Machine-learning estimates:

ML-r²SCAN+U run on CaMnInPdS6 [P1], at T = 300 K finished: frequency below which heat is carried (50%) = 38.1 cm-1
ML-r²SCAN+rVV10 run on Ba4BeTe5 [R-3m], at T = 300 K finished: frequency below which heat is carried (50%) = 35.6 cm-1